Estimated by a model fitted to DFT

film of Cmcm LaRh (010) on Fd-3m Ge (111)
functional: estimated r2SCAN+rVV10
remark: this method failed a lab check: work of separation
work of interfacial separation: 2.13 J m-2

interface between K (110) and TaN-terminated TaN (0001) (ε-TaN type)
functional: estimated r2SCAN+rVV10
remark: this method has passed no lab check, and failed one on pairs that react
work of separation (WoS): 1.57 J m-2

film of Fm-3m Co (110) on Pm-3m AuZn (111)
functional: estimated r2SCAN+rVV10
work of interfacial separation: 3.4 J m-2

film of P4/nmm InBi (001) on P2_1/m ZrTe3 (001)
functional: estimated r2SCAN+rVV10
work of interfacial separation: 0.32 J m-2

film of P6_3/mmc Ti2AlC (0001) on Pnma NdScO3 (100)
functional: estimated r2SCAN+rVV10
remark: this method failed a lab check: work of separation
work of interfacial separation: 2.58 J m-2

film of R-3m PdCoO2 (01-12) on Immm RbO (011)
functional: estimated r2SCAN+rVV10
remark: this method failed a lab check: work of separation
work of interfacial separation: 0.53 J m-2

film of R-3m PtTe (0001) on Pm-3m CuAu3 (110)
functional: estimated r2SCAN+rVV10
work of interfacial separation: 1.27 J m-2

I4/mmm SnF4(001) on P-43m Cu3TaTe4(100)
functional: estimated r2SCAN+rVV10
work of interfacial separation: 0.41 J m-2

P63/mcm Hf5Si3(10-10) on Fm-3m Mg2Ge(110)
functional: estimated r2SCAN+rVV10
remark: this method failed a lab check: work of separation
work of interfacial separation: 2.61 J m-2

film of P4/nmm ZrS (001) on R-3c TeO3 (01-12)
functional: estimated r2SCAN+rVV10
remark: this method failed a lab check: work of separation
work of interfacial separation: 3.74 J m-2

film of P-31m InSiTe3 (0001) on P-3m1 Tm2O2S (0001)
functional: estimated r2SCAN+rVV10
work of interfacial separation: 0.3 J m-2

film of Pm-3n V3Sb (110) on P3_121 BeF2 (10-10)
functional: estimated r2SCAN+rVV10
remark: this method failed a lab check: work of separation
work of interfacial separation: 1.3 J m-2

Rh(111) on NiSi2(111) (fluorite structure)
functional: estimated r2SCAN+rVV10
remark: this method has passed no lab check, and failed one on pairs that react
work of separation (WoS): 4.29 J m-2

film of I4_1/a BaWO4 (101) on P2_1/c Bi2O3 (010)
functional: estimated r2SCAN+rVV10
work of interfacial separation: 0.78 J m-2

film of Cmcm Pd3S (001) on P-3m1 PtTe2 (0001)
functional: estimated r2SCAN+rVV10
work of interfacial separation: 1.67 J m-2

Pnnm NiSb2(101) on Fm-3m TiN(100)
functional: estimated r2SCAN+rVV10
work of interfacial separation: 0.96 J m-2

film of Ia-3 La2O3 (110) on Cc BiScO3 (010)
functional: estimated r2SCAN+rVV10
work of interfacial separation: 1.82 J m-2

film of C2/m Ni3Sn4 (100) on Ibam Ti6Ge5 (110)
functional: estimated r2SCAN+rVV10
work of interfacial separation: 2.72 J m-2

film of Pbcn W2C (010) on P6/mmm MgB2 (0001)
functional: estimated r2SCAN+rVV10
work of interfacial separation: 5.31 J m-2

film of Fm-3m RbBr (100) on Pca2_1 ZrO2 (100)
functional: estimated r2SCAN+rVV10
work of interfacial separation: 0.54 J m-2

film of Pm-3m PrMg (111) on Pm-3m HfIr3 (100)
functional: estimated r2SCAN+rVV10
work of interfacial separation: 4.23 J m-2

interface between CoAl (110) and B-terminated aluminium diboride-structured ScB2 (11−21)
functional: estimated r2SCAN+rVV10
remark: this method has passed no lab check, and failed one on pairs that react
work of separation (WoS): 4.1 J m-2

Fm-3m Pd(111) on C2/c Pd5B2(100)
functional: estimated r2SCAN+rVV10
work of interfacial separation: 3.72 J m-2

film of Fm-3m Al (111) on Pca2_1 ZrO2 (110)
functional: estimated r2SCAN+rVV10
remark: this method failed a lab check: work of separation
work of interfacial separation: 1.56 J m-2